These calculated values have been blurred a little, so none is exact

Calculations on a nearest-neighbor pair of yttrium in place of one hafnium atom and a Sn_Hf substitution in monoclinic HfO2 with approximate HSE06 (remark: the host may rearrange around Y_Hf(+1)) yield a binding energy of the +1 complex of 0.12 eV.

Calculations on the nearest-neighbour pair of interstitial H and Sc at a site normally held by Si in 4H-SiC with approximate HSE06 yield a fixed-charge binding energy for Sc_Si(-1) + H_i(+1) → Sc_Si–H_i(0) of 1.81 eV.

With approximate HSE06, we obtain for a nearest-neighbor pair of a F atom at an interstitial site and Sn replacing a Ga atom in wurtzite GaN (space group P63mc) (remark: F_i can rearrange into a lower defect) a charge-conserving binding energy for Sn_Ga(+1) + F_i(-1) → Sn_Ga–F_i(0) of 0.48 eV.